These calculated values have been blurred a little, so none is exact

According to approximate HSE06, the nearest-neighbour configuration of N substituting for O and a single Lu atom replacing Hf in monoclinic HfO2 (remark: the host may rearrange around Lu_Hf–N_O(+2); the host may rearrange around Lu_Hf–N_O(+1)) has a +2/+1 charge-state transition energy above the VBM of 1.91 eV.
At the approximate HSE06 level, calcium replacing a gallium atom paired with a zinc atom occupying a gallium site in wurtzite GaN in P63mc (remark: the host may rearrange around Ca_Ga–Zn_Ga(+1)) shows a transition level above valence band (+1/-1) of 0.69 eV.
According to approximate r2SCAN, interstitial Pt diffusion in Al2O3 in C2/m (θ-phase, charge 0) has a rate-limiting migration barrier (along [0 1 0]) of 1.07 eV.
According to approximate HSE06, Ga on Si's site next to interstitial K in alpha-quartz SiO2 (remark: the host may rearrange around Ga_Si–K_i(-2); some electrons of Ga_Si–K_i(-2) may be the host's own) has a thermodynamic charge transition level (0/-2) from the valence band of 6.98 eV.